# Values estimated by a neural network (not simulated directly)

| Formula | Symmetry | System | Method | Remark | Result |
|---|---|---|---|---|---|
| Ga3Fe7Re7Ge2Sb9 (10-1) surface | P2/m | - | ML-r2SCAN | - | surface energy per unit area 0.98 J m-2 |
| ordered Sn0.5Ge0.5Te0.5Se0.5 | Pmc21 | Se vacancy, in the growth limit that most favours this defect | ML-r2SCAN+rVV10 with HSE06 band edges | further charges may be stable | formation energy (E_F = E_g/2) 1.55 eV |
| Rb3CTe3 (100) surface | C2/c | - | an ML model of the study of adsorption in HSE06 (starting from r2SCAN+rVV10's structures) | - | adsorption energy E_ads of CO calculated with the HSE06 hybrid functional -0.20 eV |
| melt-quenched amorphous Hf0.76Lu0.24O0.752N0.752 | - | - | ML-r2SCAN with HSE06's shift | a learned potential made the glass; this method failed a lab check | estimated Tauc gap 3.23 eV |